Machine-learning estimates for real and hypothetical materials (not calculations).

Calculations on Ir₂CrO₄ (P2/m) with ML-r2SCAN+U+rVV10 yield a magnetisation of 0.003 T. With ML-r2SCAN meta-GGA, we obtain for Nb₄Bi₃IrC₃O₉ (R3) a magnetisation of 0.013 T. With ML-r2SCAN meta-GGA, we obtain for Y6FeRh5 (Cmmm) a magnetisation of 0.023 T. Calculations on Fe₁₂NbO₄(PO₄)₇ (P1) with ML-r2SCAN+U yield a magnetisation of 0.009 T. With ML-r2SCAN+U, we obtain for FrCr₂Fe₆MoO₁₇ (Pbam) a magnetisation of 0.009 T. Calculations on Sc₂CrRuGe₂ (P-4m2) with ML-r2SCAN meta-GGA yield a magnetisation of 0.126 T. With ML-r2SCAN meta-GGA, we obtain for TiGaCo (Amm2) a magnetisation of 0.049 T. Calculations on GaFeVO₅ (Pnma) with ML-r2SCAN meta-GGA yield a magnetisation of 0.000 T. With ML-r2SCAN meta-GGA, we obtain for CrMn6Ir (I4/mmm) a magnetisation of 0.388 T. With ML-r2SCAN meta-GGA, we obtain for Cu3Mg2O5 (P222) a magnetisation of 0.001 T. Calculations on Cs₂Sn₂USe₆ (C2/m) with ML-r2SCAN+rVV10 yield a magnetisation of 0.014 T. Calculations on Al₂InGa₂FeRh (Pm-3m) with ML-r2SCAN meta-GGA yield a magnetisation of 0.006 T.